These calculated values have been blurred a little, so none is exact.

For the Ga_i-Ca_Ga complex in wurtzite GaN (P63mc, no. 186), the approximate DFT-HSE06 binding energy (positive if they attract) (between neutral defects) is 3.7 eV.
The approximate DFT-HSE06 value of the binding energy (positive if they attract) (between neutral defects) for B on Ga's site next to Li on Ga's site in wurtzite GaN (P63mc) is 0.55 eV.
Approximate DFT-HSE06 puts the binding energy (positive if they attract) (between neutral defects) for the Y_Hf-Sc_Hf complex in monoclinic HfZrO4 (Pc, no. 7, chemically ordered alloy) at 0.35 eV.
Next is Mg on Al's site next to Mg on Al's site in rhombohedral LaAlO3 (R-3c) (remark: the host may rearrange around Mg_Al–Mg_Al(0)), where approximate DFT-HSE06 puts the binding energy (positive if they attract) (between neutral defects) at 0.34 eV.
According to approximate DFT-HSE06, the binding energy (positive if they attract) (between neutral defects) for the H_i-Si_Zn complex in B4 ZnO equals -0.6 eV.
The table lists the approximate DFT-HSE06 binding energy (positive if they attract) (between neutral defects) for Cl on O's site next to a vacancy of Cu in Cu2O (Pn-3m) (remark: the host may rearrange around v_Cu(0)) as 2.5 eV.
